According to ML-r²SCAN, the NbCrB3(001) surface (No. 63) has a surface energy of 3.2 J/m^2. At the ML-r2SCAN, quasi-harmonic to first order level, Mg21Zn3SiO26 (No. 1) shows an average linear CTE at 300 K (r2SCAN) of 10 ppm/K.